| formula | space group | functional | result |
|---|---|---|---|
| NaSbSeS | P3221 | ML-r2SCAN meta-GGA | r2SCAN electronic dielectric constant 8.5 |
| Rb8Sb2S | Cm | ML-HSE06 hybrid DFT | electronic contribution to the dielectric constant 5.08 |
| Ca$_{5}$OS$_{4}$ | #79 | ML-HSE06 hybrid DFT | electronic contribution to the dielectric constant 4.29 |
| LiGdCaMoO6 | P21 | ML-r2SCAN and HSE06 | electronic contribution to the dielectric constant 4.19 |
| B$_{2}$TeO$_{6}$ | #14 | ML-HSE06 hybrid DFT | electronic contribution to the dielectric constant 2.90 |
| Mo$_{3}$Li$_{2}$Na$_{4}$O$_{12}$ | #2 | ML-r2SCAN meta-GGA | electronic contribution to the dielectric constant 2.76 |
| CaTa2O6 | P-3 | ML-HSE06, on the structure from r2SCAN+U | ion-clamped dielectric constant from the HSE06 hybrid functional 3.78 |
| WCa$_{2}$TeO$_{8}$ | #13 | ML-r2SCAN meta-GGA | r2SCAN electronic dielectric constant 3.65 |
| LuBaHO$_{2}$ | #154 | ML-HSE06 hybrid DFT | electronic contribution to the dielectric constant 3.85 |
| BiTeSe$_{4}$ | #9 | ML-r2SCAN meta-GGA | electronic contribution to the dielectric constant 15.0 |
| Ti$_{4}$Zn$_{3}$CaO$_{12}$ | #146 | ML-r2SCAN meta-GGA | r2SCAN electronic dielectric constant 5.56 |
| Cs2NaTaTe4 | P-1 | ML-r2SCAN meta-GGA | r2SCAN electronic dielectric constant 4.55 |